Calculated results with some random noise added

approximate DFT-HSE06 predicts that the (Al_Si–Y_Hf) defect complex in HfSiO4 (space group I41/amd, no. 141) has a pairing energy (energy cost of separating the pair) for n-type limit, EF = Ec of -0.53 eV.
approximate DFT-HSE06 predicts that Mg on B's site next to Mg on B's site in h-BN (space group P63/mmc) (remark: Mg_B–Mg_B(+2) can rearrange into a lower defect; the host may rearrange around Mg_B–Mg_B(+2); Mg_B–Mg_B can rearrange into a lower defect) has a pairing energy (energy cost of separating the pair) for (Mg_B-Mg_B)^{••} from Mg_B^{•} + Mg_B^{•} of 2.07 eV.
approximate DFT-HSE06 predicts that Sc on Al's site next to Ti on Al's site in wurtzite AlN (space group P63mc) has a pairing energy (energy cost of separating the pair) for n-type limit, EF = Ec of 0.25 eV.
approximate DFT-HSE06 gives the (O_C–N_i) defect complex in 4H-SiC (remark: O_C–N_i(+1) can rearrange into a lower defect; O_C–N_i(0) can rearrange into a lower defect; O_C–N_i can rearrange into a lower defect) an ε(+/0) − Ev of 1.99 eV.